Ta₄Au₂CN (No. 164)
functional: ML-r2SCAN meta-GGA
shear modulus: 91 GPa

Nb5Sb4 on AlGaAs2(110)
functional: ML-r2SCAN with HSE06 band edges
remark: this method failed a lab check
electron barrier: 0.97 eV

SrPd₂Os₃Si₉ (No. 42)
functional: ML-r2SCAN meta-GGA
shear modulus: 78 GPa

InₓAl₁₋ₓAs (x = 0.3125)/InP heterojunction, pseudomorphic on GaSb(001)
functional: ML-HSE06 with spin–orbit coupling
remark: this method failed a lab check
hole barrier from the first layer into the second: 0.14 eV

Ba₁₅V₂As₄O₃₀ (No. 8)
functional: ML-r2SCAN meta-GGA
mean electron effective mass: 2.8 m_e

ordered KCaSb₀.₅P₀.₅ (No. 99)
functional: ML-r2SCAN+rVV10
hole mass: 3.5 m_e

In2AsP (R3m), P vacancy
functional: ML-DD-RSH-CAM
remark: further charges may be stable
transition level above valence band (0/-1): 0.75 eV

BaTi₂Ga (No. 35)
functional: ML-r2SCAN meta-GGA
estimated band gap: 0.00 eV

crystalline Ti₃Hf electrode on a-ZrO₂
functional: ML-r2SCAN meta-GGA
remark: a learned potential made the glass; this method failed a lab check
effective work function: 3.55 eV

Ru (P63/mmc), dilute P solute
functional: ML-r2SCAN meta-GGA
heat of solution from its element: 0.13 eV

glassy W-Al-La-O (cation ratio W:Al:La = 79:16:5)
functional: ML-r2SCAN with HSE06's shift
remark: a learned potential made the glass; this method failed a lab check
estimated Tauc gap: 4.15 eV

YCoF6 (R-3), (01-12) surface, from the bulk band edges
functional: ML-r2SCAN meta-GGA
ionization energy: 9.14 eV

RhTe₂ (No. 164)
functional: ML-r2SCAN+rVV10
bulk modulus: 61 GPa

Tl2HgSiSe2S2 (Fmm2), Sn on Si's site
functional: ML-HSE06 hybrid DFT
remark: further charges may be stable
transition level above valence band (0/-1): 1.57 eV

Zn (No. 166), dilute Ni impurity
functional: ML-r2SCAN+rVV10
heat of solution from its element: -0.07 eV

Pr₈Hf₄VN₁₀ (001) surface (No. 87)
functional: ML-BEEF-vdW, on RPBE's structures
adsorption energy of O by BEEF-vdW: -2.65 eV